Estimated by a model fitted to DFT

At the ML-predicted r2SCAN+rVV10 level, a Fe(110)/TiIr3(111) junction shows an interfacial work of separation of 5.15 J/m2.